Compound & Space group & System & Functional & Remark & Result \\
\hline
SrMnSi & P4/nmm & - & ML-r2SCAN+rVV10 & - & elastic tensor component C$_{13}$ 23 GPa \\
SrCuSbOSe$_{2}$ & P2$_{1}$/m & N on the O site & ML-HSE06 & further charges may be stable & (0/1-) acceptor level below the conduction band 1.86 eV \\
CaMnO(SeO3) & P-1 & (110) surface, from the bulk band edges & ML-HSE06 & - & conduction band minimum below the vacuum level 2.39 eV \\
YVSe$_{2}$S$_{2}$ & P$\bar{1}$ & - & ML-r2SCAN+rVV10 & - & bulk modulus 19 GPa \\
CaAlTaO$_{5}$ & P2$_{1}$/c & - & ML-r2SCAN, of the electrons alone, at long wavelengths & - & birefringence 0.057 \\
InPd$_{8}$Ga$_{4}$ & I4/mmm & - & ML-r²SCAN & - & real relative permittivity (n² − k²) at 633 nm -6.5 \\
Li$_{2}$TlBiBr$_{6}$ & R$\bar{3}$ & - & ML-r2SCAN+rVV10 shifted to the HSE06 gap & - & refractive index at 589 nm for light polarized along c 2.14 \\
Zr7ReS16 & Amm2 & - & ML-r2SCAN+rVV10 & - & maximum local magnetic moment 1.28 μ_B \\